Compound; Symmetry; System; Method; Surface energy [J/m²]
(310)-oriented MgSi2O5 surface; Pbcn, No. 60; -; ML-r2SCAN; 1.22
RaIn2O4; Pnnm; (110) surface; ML-r2SCAN+rVV10; 1.09
(210)-oriented Sr3Ge2 surface; P4/mbm, No. 127; -; ML-r2SCAN; 0.62
Sr2WO5; P41; (110) surface; ML-r2SCAN+rVV10; 0.90
W3N5; Cmcm; (131) surface; ML-r2SCAN; 1.44
(130)-oriented FrLaCdTe3 surface; Cmcm, No. 63; -; ML-r2SCAN+rVV10; 0.36
(10-12)-oriented Sc3Nb7NiC8 surface; P63/mmc, No. 194; -; ML-r2SCAN; 2.35
(010)-oriented Ir2SiGa surface; Pmc21, No. 26; -; ML-r2SCAN+rVV10; 2.14
(001)-oriented Ti2VCuAs6 surface; P42/mnm, No. 136; -; ML-r2SCAN; 0.87
(021)-oriented YAuO3 surface; Pbcm, No. 57; -; ML-r2SCAN; 1.09
La5Pb2Sb; Pbam; (201) surface; ML-r2SCAN+rVV10; 0.93
(010)-oriented Nb2CuSi4 surface; Cmcm, No. 63; -; ML-r2SCAN; 1.88
(51-1)-oriented La5Zr2ScSn8 surface; C2/m, No. 12; -; ML-PBEsol; 1.01
(101)-oriented Zr4Mo7TeO32 surface; P1, No. 1; -; ML-r2SCAN; 0.61
LaMgO(AsO4); P-1, No. 2; (100) surface plane; ML-r2SCAN; 0.70
(10-10)-oriented Er2ZrNi2 surface; R-3, No. 148; -; ML-r2SCAN; 1.42
(11-23)-oriented HfTi2Nb6Cr surface; R-3m, No. 166; -; ML-r2SCAN; 2.17
YScSn2; Pmc21; (011) surface; ML-r2SCAN; 0.92
(1-10)-oriented Hf7Re(P2O7)8 surface; P1, No. 1; -; ML-r2SCAN; 0.89
(001)-oriented LiRh2ScTe2 surface; I-42d, No. 122; -; ML-r2SCAN+rVV10; 1.16
Y13N15; P4/mmm; (105) surface; ML-r2SCAN; 1.04
(0001)-oriented La18In2Co3Sn4Ru3 surface; P-31m, No. 162; -; ML-r2SCAN; 0.75
(11-1)-oriented IrMoO5 surface; C2/c, No. 15; -; ML-r2SCAN; 0.71
(110)-oriented Mg2RuMn4 surface; I4/mmm, No. 139; -; ML-r2SCAN; 1.41
CaH2As2O7; C2/c; (010) surface; ML-r2SCAN; 0.49
(010)-oriented K4MnMo3O12 surface; P-1, No. 2; -; ML-r2SCAN+U+rVV10; 0.39
(011)-oriented Ta2Nb3W3 surface; Immm, No. 71; -; ML-r2SCAN; 3.08
(11-20)-oriented LiSnP surface; R3m, No. 160; -; ML-r2SCAN+rVV10; 0.78
(101)-oriented CaCd2Te3 surface; I-4m2, No. 119; -; ML-r2SCAN+rVV10; 0.39
(31-2)-oriented K6H5Cl surface; C2/m, No. 12; -; ML-r2SCAN+rVV10; 0.28
(0001)-oriented In3IrO6 surface; R-3, No. 148; -; ML-r2SCAN; 1.04
Sr3Pt4Ge2; C2/m; (131) surface; ML-r2SCAN; 0.80